Output of a DFT surrogate for possibly hypothetical materials

compound & space group & system & functional & remark & result \\
\hline
amorphous La53Si39Ti8 oxynitride with 17% N & - & - & ML-HSE06 & a learned potential made the glass & predicted electronic gap counting tail states 4.1 eV \\
V2Co2NiRuO9 & P1 & - & ML-r2SCAN & - & bare plasma frequency ωpl 0.5 eV \\
O9P2SnTi & P6_322, #182 & - & ML-r2SCAN & - & optical dielectric constant 3.2 \\
CsNi2O7PSi & R-3, #148 & (0001) face & ML-r2SCAN+U+rVV10 & - & ionization potential (IP) 3.6 eV \\